Estimated by a model fitted to DFT

When RbDyO2 (10-11) (R-3m) covered by CoSi2 (111) (Fm-3m) is calculated with estimated r2SCAN+rVV10 (remark: this method failed a lab check: work of separation), the ideal work of separation (W_sep) is 0.6 J m⁻². When NdRhO3 (100) (Pnma) covered by ZnS (110) (F-43m) is calculated with estimated r2SCAN+rVV10, the ideal work of separation (W_sep) is 1.4 J m⁻². When SrS (100) (Fm-3m) covered by Y2Ge2O7 (001) (P43212) is calculated with estimated r2SCAN+rVV10, the ideal work of separation (W_sep) is 0.7 J m⁻². We ran estimated r2SCAN+rVV10 on ZnGeO3 (0001) (R-3) covered by Ni3P (110) (I-4) (remark: this method failed a lab check: work of separation) and found that its ideal work of separation (W_sep) is 0.9 J m⁻². When TaGe2 (10-10) (P6222) covered by Al (111) (Fm-3m) is calculated with estimated r2SCAN+rVV10, the ideal work of separation (W_sep) is 2.5 J m⁻². We ran estimated r2SCAN+rVV10 on Nb3Pt (111) (Pm-3n) covered by MoTe2 (001) (P21/m) and found that its ideal work of separation (W_sep) is 2.4 J m⁻². When Fm-3m Au(111) on Pm-3m ScRh3(100) is calculated with estimated r2SCAN+rVV10, the ideal work of separation (W_sep) is 3.2 J m⁻². We ran estimated r2SCAN+rVV10 on Ag2SO4 (001) (Fddd) covered by WC (11-20) (P-6m2) (remark: this method failed a lab check: work of separation) and found that its ideal work of separation (W_sep) is 2.2 J m⁻². We ran estimated r2SCAN+rVV10 on Im-3m K(111) on C2/m As2Te3(001) (remark: this method failed a lab check: work of separation) and found that its ideal work of separation (W_sep) is 1 J m⁻². When Ta2C (10-10) (P-3m1) covered by Zr3AlN (001) (Cmcm) is calculated with estimated r2SCAN+rVV10, the ideal work of separation (W_sep) is 4.6 J m⁻². When ScAl3 (100) (Pm-3m) covered by Sr3SnO (100) (Pm-3m) is calculated with estimated r2SCAN+rVV10, the ideal work of separation (W_sep) is 1.4 J m⁻². We ran estimated r2SCAN+rVV10 on AlSb (111)B (F-43m) covered by Sb (01-15) (R-3m) (remark: this method failed a lab check: work of separation) and found that its ideal work of separation (W_sep) is 0.7 J m⁻². When Pna21 BiInO3(010) on P213 ZrOS(110) is calculated with estimated r2SCAN+rVV10, the ideal work of separation (W_sep) is 1.8 J m⁻². We ran estimated r2SCAN+rVV10 on CaO (100) (Fm-3m) covered by RuAl (100) (Pm-3m) (remark: this method failed a lab check: work of separation) and found that its ideal work of separation (W_sep) is 1.7 J m⁻². When Ca3Ti2O7 (110) (Cmc21) covered by YZn (110) (Pm-3m) is calculated with estimated r2SCAN+rVV10 (remark: this method failed a lab check: work of separation), the ideal work of separation (W_sep) is 1.5 J m⁻². When Sb2Se3 (100) (Pnma) covered by CsPbF3 (110) (Pm-3m) is calculated with estimated r2SCAN+rVV10, the ideal work of separation (W_sep) is 0.2 J m⁻². When I-42m V3S(110) on Immm Nb3B4(001) is calculated with estimated r2SCAN+rVV10, the ideal work of separation (W_sep) is 4.9 J m⁻². When P-6m2 WN(10-10) on Fd-3m Si(100) is calculated with estimated r2SCAN+rVV10 (remark: this method failed a lab check: work of separation), the ideal work of separation (W_sep) is 1.7 J m⁻². When GdGaO3 (110) (Pnma) covered by Na3Sb (10-10) (P63/mmc) is calculated with estimated r2SCAN+rVV10, the ideal work of separation (W_sep) is 1 J m⁻². We ran estimated r2SCAN+rVV10 on TaON (100) (P21/c) covered by Nb3Ge (111) (Pm-3n) (remark: this method failed a lab check: work of separation) and found that its ideal work of separation (W_sep) is 2.2 J m⁻². We ran estimated r2SCAN+rVV10 on Bi4Ge3O12 (100) (I-43d) covered by RuSi (100) (P213) and found that its ideal work of separation (W_sep) is 1.6 J m⁻². When MoS2 (0001) (R3m) covered by KTbS2 (0001) (R-3m) is calculated with estimated r2SCAN+rVV10, the ideal work of separation (W_sep) is 0.3 J m⁻². We ran estimated r2SCAN+rVV10 on CuGaSe2 (101) (I-42d) covered by YSi2 (11-20) (P6/mmm) (remark: this method failed a lab check: work of separation) and found that its ideal work of separation (W_sep) is 0.9 J m⁻². We ran estimated r2SCAN+rVV10 on CdSnP2 (110) (I-42d) covered by LaSF (101) (P4/nmm) and found that its ideal work of separation (W_sep) is 0.9 J m⁻². When ZnS (100) (F-43m) covered by Re (0001) (P63/mmc) is calculated with estimated r2SCAN+rVV10 (remark: this method failed a lab check: work of separation), the ideal work of separation (W_sep) is 2.5 J m⁻². When TiSi2 (111) (Fddd) covered by V3Sn (100) (Pm-3n) is calculated with estimated r2SCAN+rVV10, the ideal work of separation (W_sep) is 3.6 J m⁻². We ran estimated r2SCAN+rVV10 on F-43m SiC(110) on P42/mcm AgTaF6(001) and found that its ideal work of separation (W_sep) is 1.4 J m⁻². We ran estimated r2SCAN+rVV10 on SrZrO3 (110) (Pm-3m) covered by PaIr3 (100) (Pm-3m) (remark: this method failed a lab check: work of separation) and found that its ideal work of separation (W_sep) is 2 J m⁻². We ran estimated r2SCAN+rVV10 on Tl2O (0001) (R-3m) covered by Ag2SeO4 (001) (Fddd) and found that its ideal work of separation (W_sep) is 0.6 J m⁻². When Pm-3m SrTl(111) on P312 SrGeTeO6(0001) is calculated with estimated r2SCAN+rVV10 (remark: this method failed a lab check: work of separation), the ideal work of separation (W_sep) is 1.6 J m⁻². When Pd4Se (100) (P-421c) covered by Pt2Si (100) (I4/mmm) is calculated with estimated r2SCAN+rVV10, the ideal work of separation (W_sep) is 3.5 J m⁻². When SrIn2P2 (0001) (P63/mmc) covered by ZrO2 (100) (P42/nmc) is calculated with estimated r2SCAN+rVV10, the ideal work of separation (W_sep) is 0.8 J m⁻².